monoclinic Au2Zn3 (C2/m) / ML-r2SCAN / K0: 117 GPa
Tb16VZnP15Pd5 (Im-3m) / ML-r2SCAN / K0: 98 GPa
MgSrAg2P2 (P-3m1) / ML-r2SCAN / K0: 71 GPa
monoclinic Sr7Si3RuRh28 (Cm) / ML-PBEsol / K0: 162 GPa
orthorhombic Ba3Hf3O8 (Cmmm) / ML-r2SCAN / K0: 151 GPa
Sr4Zn7Ga4CuSi4 (C2) / ML-r2SCAN / K0: 67 GPa
tetragonal Cs3InS3 (P4/mbm) / ML-r2SCAN+rVV10 / K0: 19 GPa
orthorhombic BaS6 (Pbca) / ML-r2SCAN+rVV10 / K0: 23 GPa
tetragonal Nd3Y2Cu13Ni4As3P6 (P-4m2) / ML-PBEsol / K0: 136 GPa
Ga5Se (C2/m) / ML-r2SCAN+rVV10 / K0: 51 GPa
orthorhombic MgZr2In5 (Pbam) / ML-r2SCAN / K0: 81 GPa
hexagonal Pr23C7Tl4 (P6_3mc) / ML-PBEsol / K0: 52 GPa
orthorhombic Cs2In2Bi2I (Immm) / ML-r2SCAN+rVV10 / K0: 16 GPa
monoclinic MnTi(AsO4)2 (P2_1/c) / ML-r2SCAN+U / K0: 72 GPa
hexagonal Pm7Si3 (P6_3mc) / ML-r2SCAN / K0: 53 GPa
cubic Ni2PtSn (Fm-3m) / ML-r2SCAN / K0: 195 GPa